Crystal	Symmetry	System	Method	Result
Ra2Pt4RhGe3	P-4m2, No. 115	-	ML-r2SCAN	ratio of bulk modulus to shear modulus 4.1
NdNi10SnP5Pt2	P4mm	-	ML-r2SCAN	resistivity–mean free path product (ρλ) 15 ×10⁻¹⁶ Ω m²
ScGa2Al	P4/mmm, No. 123	-	ML-r2SCAN	minimum Drude plasma frequency over polarization directions 6.5 eV
Sc2LaAg9	C2/m, No. 12	-	ML-r2SCAN	bare intraband plasma frequency ħω_p 3.6 eV
LiNd6BiP4I2O26	C2, No. 5	300 K	ML-r2SCAN	mode-heat-capacity-weighted average anharmonic linewidth as a percentage of frequency 3.4
C24H20Cl2FeN4O4	P-1, No. 2	-	ML-r2SCAN+rVV10	predicted smallest valence-to-conduction band separation at the same k-point 1.2 eV
Mn9InGa2	P4/mmm, No. 123	-	ML-r2SCAN	imaginary dielectric function ε2 (interband only) at 0.5 eV 57
Zr3Cu2Al	P4/mmm, No. 123	-	ML-r2SCAN	lowest plasmon frequency 15 eV